Approximate values from a learned model for real and hypothetical materials.

With ML-HSE06, we obtain for the (111) surface of SnW3(PO4)6 (P1) (from the bulk band edges) an E_vac − E_VBM of 7.14 eV.
With ML-r2SCAN+U, we obtain for the (010) surface of Mn3Cr4(PO4)6 (P-1) (from the bulk band edges) an E_vac − E_VBM of 6.20 eV.
With ML-HSE06, we obtain for the (10-10) surface of AuK5P2 (P6_3/mmc, hexagonal) (from the bulk band edges) an E_vac − E_VBM of 1.98 eV.
Calculations on the (10-12) surface of AlGaTeO6 (P-31c, trigonal) (from the bulk band edges) with ML-r2SCAN yield an E_vac − E_VBM of 8.55 eV.
Calculations on the (011) surface of Hg7CdB16Se16 (P-1, triclinic) (from the bulk band edges) with ML-HSE06 yield an E_vac − E_VBM of 5.56 eV.
Calculations on the (001) surface of SrCaYb4Nb4O18 (C2/c) (from the bulk band edges) with ML-HSE06 yield an E_vac − E_VBM of 7.31 eV.
With ML-HSE06, we obtain for the (100) surface of Cu3Ba2PS6 (C2/c, monoclinic) (from the bulk band edges) an E_vac − E_VBM of 4.98 eV.
Calculations on the (100) surface of HfY2O5 (Cmcm, orthorhombic) (from the bulk band edges) with ML-r2SCAN yield an E_vac − E_VBM of 5.67 eV.
With ML-r2SCAN, we obtain for the (110) surface of YLa7C6 (I-43d, cubic) (from the bulk band edges) an E_vac − E_VBM of 2.61 eV.
Calculations on the (010) surface of CrAcO4Cl (C2/m, monoclinic) (from the bulk band edges) with ML-r2SCAN yield an E_vac − E_VBM of 7.71 eV.
Calculations on the (001) surface of SnMg2O4 (P-1, triclinic) (from the bulk band edges) with ML-HSE06 yield an E_vac − E_VBM of 7.56 eV.
With ML-HSE06, we obtain for the (11-1) surface of CdSiAg5SbS8 (P2/c, monoclinic) (from the bulk band edges) an E_vac − E_VBM of 5.98 eV.
Calculations on the (010) surface of Y2GeO7C (P-1, triclinic) (from the bulk band edges) with ML-HSE06 yield an E_vac − E_VBM of 8.35 eV.
Calculations on the (110) surface of Ba7SiN6 (Pbcn, orthorhombic) (from the bulk band edges) with ML-HSE06 yield an E_vac − E_VBM of 2.03 eV.
With ML-r2SCAN+rVV10, we obtain for the (101) surface of GaCuSe2 (P4_2/m, tetragonal) (from the bulk band edges) an E_vac − E_VBM of 5.64 eV.
Calculations on the (10-14) surface of VCr2AlS6 (R3, rhombohedral) (from the bulk band edges) with ML-HSE06 yield an E_vac − E_VBM of 6.48 eV.
With ML-HSE06, we obtain for the (100) surface of SrGd2PdSe5 (P4/mbm) (from the bulk band edges) an E_vac − E_VBM of 5.15 eV.
With ML-HSE06, we obtain for the (101) surface of Cr2SeS2 (P2_1/c, monoclinic) (from the bulk band edges) an E_vac − E_VBM of 6.08 eV.
Calculations on the (001) surface of Bi2Sr2O5 (P2_1/m, monoclinic) (from the bulk band edges) with ML-r2SCAN yield an E_vac − E_VBM of 4.85 eV.
Calculations on the (2-1-12) surface of BaSiTeO6 (P312, trigonal) (from the bulk band edges) with ML-HSE06 yield an E_vac − E_VBM of 8.00 eV.
Calculations on the (10-2) surface of NbInCa4O8 (P2_1/c, monoclinic) (from the bulk band edges) with ML-r2SCAN yield an E_vac − E_VBM of 4.96 eV.
Calculations on the (010) surface of GaCuLi2Cs2S4 (Cc, monoclinic) (from the bulk band edges) with ML-r2SCAN+rVV10 yield an E_vac − E_VBM of 3.41 eV.
With ML-HSE06, we obtain for the (101) surface of ScInN2 (I-42d, tetragonal) (from the bulk band edges) an E_vac − E_VBM of 5.11 eV.
Calculations on the (100) surface of TiS2O4 (P42/mbc) (from the bulk band edges) with ML-HSE06 yield an E_vac − E_VBM of 7.24 eV.
Calculations on the (001) surface of WNiSiO6 (P-1, triclinic) (from the bulk band edges) with ML-r2SCAN+U yield an E_vac − E_VBM of 7.89 eV.
Calculations on the (231) surface of In2BaTe4 (I-4, tetragonal) (from the bulk band edges) with ML-r2SCAN+rVV10 yield an E_vac − E_VBM of 5.47 eV.
Calculations on the (111) surface of LiNH2 (Fddd, orthorhombic) (from the bulk band edges) with ML-HSE06 yield an E_vac − E_VBM of 5.29 eV.
With ML-r2SCAN, we obtain for the (10-11) surface of Ni2RaO6 (P-31m, trigonal) (from the bulk band edges) an E_vac − E_VBM of 6.04 eV.
Calculations on the (100) surface of MgSi2Se5 (I-42d) (from the bulk band edges) with ML-r2SCAN+rVV10 yield an E_vac − E_VBM of 6.44 eV.
Calculations on the (01-12) surface of Sc2S3O12 (R-3, rhombohedral) (from the bulk band edges) with ML-r2SCAN+U yield an E_vac − E_VBM of 8.84 eV.
Calculations on the (001) surface of Ga2Si2O7 (P2_1/c, monoclinic) (from the bulk band edges) with ML-HSE06 yield an E_vac − E_VBM of 10.16 eV.
Calculations on the (21-30) surface of MgO (P6_3mc, hexagonal) (from the bulk band edges) with ML-HSE06 yield an E_vac − E_VBM of 6.57 eV.